{"formula": "GaTi2ScN (110)", "sg": "#123", "xc": "ML-r²SCAN", "surface energy [J/m2]": 1.94}